monoclinic AgCrZrPo₄ (space group Cm) | ML-r²SCAN | predicted electronic band gap: 0.00 eV
monoclinic Pd₆Rh₃Al (space group P2₁/m), (100)-oriented surface | ML-r²SCAN | E_surf: 1.85 J m⁻²
monoclinic Ca₂Hf₃GeB₈C (space group P2) | ML-r²SCAN, quasi-harmonic to first order | mean linear thermal expansion coefficient at 300 K from r2SCAN: 6.7 ×10⁻⁶ K⁻¹
NbRh on Si(111), with segregated Mg | ML-r²SCAN with HSE06 band edges (remark: this method failed a lab check) | Φ_Bn: 0.51 eV
monoclinic Li₂O₂ (space group C2/m), Te replacing O (Te_O) | ML-r²SCAN with HSE06 band edges (remark: further charges may be stable) | (1+/0) donor level above the valence band: 1.51 eV
ScCo on InAlAs2(001) | ML-r²SCAN with HSE06 band edges (remark: this method failed a lab check) | Φ_Bn: 0.29 eV
monoclinic ScAl₈GaN₁₀ (space group Cm) | ML-HSE | predicted electronic band gap: 5.17 eV
a-SiScON (29.3 at.% Si, 9.3 at.% Sc, 39.3 at.% O and 22.1 at.% N) | an ML model of a learned potential | density: 2.87 g/cm3